Machine-learning estimates, not calculations

α-quartz SiO2, complex of a V_Si vacancy and a Na atom at an interstitial site
functional: ML-HSE06
binding energy (positive if they attract) (Fermi level at mid-gap): 3.18 eV